At the ML-r²SCAN level, Pb2TiO(SO3)2ClF [P21, #4] shows a hole Fröhlich coupling constant of 8.

According to ML-r2SCAN+rVV10 and r2SCAN, ScAs3Se6 [R-3m, #166] has a hole Fröhlich coupling constant of 1.1.

According to ML-r2SCAN+rVV10 and r2SCAN, C12H6F4 [P-1, #2] has a hole Fröhlich coupling constant of 1.8.

According to ML-r²SCAN, Rb2TeO4 [R-3m] has a hole Fröhlich coupling constant of 15.

According to ML-r²SCAN, La3ZnAlS7 [P63, #173] has a hole Fröhlich coupling constant of 2.2.

At the ML-r2SCAN+rVV10 and r2SCAN level, MgAl2Se4 [P-3m1] shows a hole Fröhlich coupling constant of 2.2.

According to ML-r2SCAN+rVV10 and r2SCAN, Rb3Y2Br9 [P4/mmm, #123] has a hole Fröhlich coupling constant of 8.

According to ML-r2SCAN+rVV10 and r2SCAN, PrTlH2O2 [P21] has a hole Fröhlich coupling constant of 2.4.

At the ML-r²SCAN level, SrTb2ZnO5 [Pnma, #62] shows a hole Fröhlich coupling constant of 4.

At the ML-r²SCAN level, RbMg(CO3)F [P-62m, #189] shows a hole Fröhlich coupling constant of 11.

At the ML-r²SCAN level, Ac3ScAg4O8 [R-3m, #166] shows a hole Fröhlich coupling constant of 3.0.

At the ML-r²SCAN level, K3Y(BO3)2 [Pnnm, #58] shows a hole Fröhlich coupling constant of 7.